formula, symmetry, functional, optical reflectivity R at 550 nm [%]
triclinic Cr1 Ta4 Ti1 Zr2, P-1, ML-r²SCAN, 55.5